Estimates, from a fitted model

Columns: ML-estimated volume per atom [Å³]; ML-estimated melting temperature [K]; ML-estimated thermal conductivity [W/(m K)]; ML-estimated formation enthalpy [eV/atom]; ML-estimated Debye θ [kelvin]
Ga4 V2 Y1: 16.4 1500 14 -0.42 410
B1 K3 Se3: 31 810 1.0 -1.07 160
AgAsH6C4O2F6: 11.3 380 0.9 -0.99 200
KBe₃H₃C₂O₆: 10.8 890 2.4 -1.81 460
Cu1 H4 N2 Nd4 O4 Re1: 12.5 1500 1.9 -1.90 350
Dy1 Na1 O12 P4: 12.8 1200 2.0 -2.77 440
As2 Ga1 Li1 Rb2: 27 1000 1.3 -0.66 230
Cs1 Er1 O2: 18.2 2000 2.1 -3.00 300
Ho4 O8 Se3 V2: 15.1 1800 2.2 -2.96 310
LaAg₀.₂Au₀.₈Bi₂: 28 1200 13 -0.70 160
K₁.₉₉Na₀.₀₁OsCBr₅O: 28 580 0.57 -1.02 120
GdCoH₅C₂P₂O₆: 10.8 900 1.9 -1.56 390
Ge12 La7 Ni17: 16.7 1500 12 -0.63 300
C1 La1 Mo2 Si2: 16.2 2100 16 -0.53 420
Au1 Cl1 Se4 Sr3: 27 1300 0.68 -1.66 200
Er1 Ga3 Ni3 O9: 10.4 1800 4.2 -2.14 520
Ba2 Fe4 Lu2 O11: 12.5 1800 3.4 -2.62 410
TeH8Hf4I2: 14.4 1300 9 -0.62 250
Ag1 Nd1 S2: 22 1500 1.0 -1.54 250
Ca3 Cu1 O6 Ti1: 12.1 1900 1.8 -2.91 500
As2 Ca1 Cu4: 16.0 1200 15 -0.36 240
AlH₅C₆Mo₂O₆: 12.2 780 3.2 -0.90 330
F26 Mg2 Nb4 Sn1: 14.3 640 1.3 -3.21 290
C2/c Ba3CuIrO6: 15.7 1600 1.6 -2.12 290